Surrogate-model predictions

Task: estimate the ML-HSE06 result for a nearest-neighbor pair of W substituting for Si and P substituting for C in 4H-SiC (remark: shallow levels aren't counted).
Answer: transition level above valence band (+3/+2) 0.55 eV

Q: What does estimated HSE06 give for substitutional As on the N site and the La_B substitutional defect side by side in zinc-blende BN (remark: shallow levels aren't counted)?
A: The +4/+3 level below the conduction band minimum is 5.78 eV.

Q: What does estimated HSE06 give for substitutional calcium on the gallium sublattice paired with a V_Sb vacancy in zinc-blende GaSb?
A: The binding energy (positive if they attract) (Ca_Ga(-1) + v_Sb(+1) → Ca_Ga–v_Sb(0)) is 0.98 eV.

Q: What does surrogate r2SCAN give for the +1 state of Br(i) in zinc-blende ZnSe?
A: The migration barrier is 0.58 eV.

Q: What does estimated HSE06 give for an interstitial Fe atom with the Sc-on-Al substitution as its nearest neighbour in wurtzite AlN in P63mc?
A: The energy gain upon Sc_Al(0) + Fe_i(+1) → Sc_Al–Fe_i(+1) is 0.26 eV.

Task: estimate the ML-HSE06 result for B at an In site paired with a Ni_i interstitial in zinc-blende InP (remark: shallow levels aren't counted).
Answer: location of ε(+2/+1) above the valence band edge 0.29 eV

Task: estimate the ML-estimated HSE06 result for the Nb_Ga-Sc_Ga pair in zinc-blende GaAs.
Answer: association energy for Nb_Ga(+2) + Sc_Ga(0) → Nb_Ga–Sc_Ga(+2) 0.04 eV

Task: estimate the ML-HSE06 result for interstitially diffusing Sr, q = +2 in Al2O3 (θ-phase).
Answer: migration barrier 1.06 eV

Task: estimate the ML-HSE06 result for Ga on Sr's site next to interstitial Cr in tetragonal SrTiO3 in I4/mcm.
Answer: complex binding energy, Ga_Sr(+1) + Cr_i(+1) → Ga_Sr–Cr_i(+2) 0.55 eV

Q: What does ML-estimated HSE06 give for an iron atom occupying a hafnium site paired with iron on the hafnium site in ferroelectric orthorhombic HfO2?
A: The association energy for Fe_Hf(0) + Fe_Hf(0) → Fe_Hf–Fe_Hf(0) is 0.28 eV.

Q: What does surrogate HSE06 give for a V_Si vacancy paired with a C_i interstitial in SiGe, ordered as zinc blende (the real alloy is random) (remark: shallow levels aren't counted)?
A: The ε(-1/-2) above the valence band maximum is 0.83 eV.

Q: What does ML-estimated HSE06 give for the Cr_i defect directly beside an empty Ti lattice site in anatase TiO2 (remark: shallow levels aren't counted)?
A: The ε(-2/-3) referenced to the valence band edge is 3.4 eV.

Q: What does estimated HSE06 give for a F atom at an interstitial site paired with a Ni_i interstitial in silicon?
A: The binding energy, neutral complex from neutral partners is 0.21 eV.

Task: estimate the ML-predicted HSE06 result for a H_i interstitial beside Re in place of one Si atom in sinoite (Si2N2O).
Answer: binding energy when E_F lies at the conduction band's bottom -0.19 eV

Task: estimate the surrogate r2SCAN result for Pt interstitial with charge +2 in GaP in F-43m (zinc-blende).
Answer: long-range migration barrier 0.89 eV

Q: What does estimated r2SCAN give for the Ag interstitial [0] in HfZrO4 in Pc (ordered ferroelectric)?
A: The migration barrier is 1.43 eV.

Task: estimate the ML-predicted r2SCAN result for C on the Te site paired with a Te vacancy in the 0 charge state in CdTe (zinc-blende).
Answer: migration barrier 1.66 eV

Q: What does ML-predicted HSE06 give for an extra, interstitial Ni atom beside Te replacing an O atom in wurtzite ZnO (remark: shallow levels aren't counted)?
A: The ε(+1/0) referenced to the valence band edge is 2.2 eV.

Q: What does estimated HSE06 give for one As atom in place of a host O atom directly beside one Mg atom in place of a host Sn atom in rutile SnO2 in P42/mnm (remark: shallow levels aren't counted)?
A: The -1/-2 thermodynamic level (from VBM) is 2.82 eV.

Task: estimate the surrogate HSE06 result for the Sr_Si-Y_Si complex in α-quartz SiO2 (remark: shallow levels aren't counted).
Answer: ε(-1/-2) − E_V 3.82 eV

Q: What does ML-predicted HSE06 give for the first-neighbour pair formed by Mo substituting for W and a single Re atom replacing W in 2H-WSe2 (remark: shallow levels aren't counted)?
A: The transition level above valence band (0/-1) is 1.44 eV.

Task: estimate the ML-estimated r2SCAN result for vacancy-assisted As on Ni sites (with V_Ni) in NiSi (orthorhombic).
Answer: migration enthalpy 2.33 eV

Task: estimate the ML-predicted HSE06 result for a Si_Ga substitution beside a C_Ga substitution in β-Ga2O3 (remark: shallow levels aren't counted).
Answer: transition level above valence band (+3/+2) 0.17 eV

Task: estimate the ML-estimated HSE06 result for Zn on the Ge sublattice in the first coordination shell of Cd at a site normally held by Ge in rutile GeO2 (remark: shallow levels aren't counted).
Answer: E(0/-1) − E_VBM 0.91 eV

Q: What does estimated HSE06 give for a nearest-neighbor pair of P in place of one Si atom and a Be_Si substitution in β-Si3N4 (remark: shallow levels aren't counted)?
A: The ε(+1/0) referenced to the valence band edge is 0.06 eV.

Q: What does ML-estimated HSE06 give for the nearest-neighbour configuration of Ta occupying one Mo site and one Ti atom in place of a host Mo atom in bulk 2H-MoS2?
A: The complex binding energy for total charge -1 is -0.04 eV.

Q: What does ML-estimated HSE06 give for the O_Be-Y_Be pair in wurtzite BeO in P63mc (remark: shallow levels aren't counted)?
A: The transition level above valence band (-3/-4) is 8.94 eV.

Q: What does estimated HSE06 give for F migration by the interstitial mechanism in Sc2O3 in Ia-3 (bixbyite, charge +1)?
A: The migration energy is 2.64 eV.

Q: What does ML-HSE06 give for an As_O substitution paired with substitutional Sn on the Mg sublattice in rock-salt MgO (remark: shallow levels aren't counted)?
A: The ε(+4/+3) measured down from the conduction band edge is 6.06 eV.

Q: What does ML-HSE06 give for F on N's site next to interstitial Cr in wurtzite GaN in P63mc?
A: The binding energy (positive if they attract) (between neutral defects) is 1.14 eV.

Task: estimate the ML-estimated HSE06 result for Y on Zr's site next to interstitial vanadium (V, which isn't a vacancy) in monoclinic ZrO2 in P21/c (remark: shallow levels aren't counted).
Answer: double acceptor level (2-/-) above E$_v$ 5 eV

Q: What does estimated HSE06 give for a boron atom occupying an indium site paired with zinc replacing a gallium atom in In0.5Ga0.5As, with In and Ga in alternate (001) planes (the real alloy is mostly random)?
A: The binding energy (positive if they attract) (between neutral defects) is 0.04 eV.